Sr2NiPtAl4(104) in Amm2 | ML-r2SCAN meta-GGA | work function 3.52 eV
EuMgSbTe3S in P-6m2 | ML-DFT (PBEsol) | phonon-limited resistivity at 300 K 94 μΩ cm
CuGaTe2 in I-42d, silicon on the gallium site (SiGa), at the defect's most favorable μ limit | ML-r²SCAN+rVV10 with HSE06 band edges (remark: further charges may be stable) | formation energy with Fermi level in mid gap 0.85 eV
Ti4TaC4 in C2/m | ML-r2SCAN meta-GGA | plasma frequency 3.64 eV
BaCaVF6 in P-31c | ML-r²SCAN+U+rVV10 | formation energy -3.74 eV/atom
GaAs0.4375P0.5625/AlAs0.8125P0.1875 on GaAs0.3125P0.6875(110) | ML-HSE06 with spin–orbit coupling (remark: this method failed a lab check) | hole barrier from the first layer into the second 0.30 eV
film of IrAl on Al2O3 | ML-r2SCAN meta-GGA (remark: a learned potential made the glass; this method failed a lab check) | effective work function 4.18 eV
ThOTe (001)/Ge (100) | ML-r²SCAN+rVV10 with HSE06 band edges | valence offset (film less substrate) -0.76 eV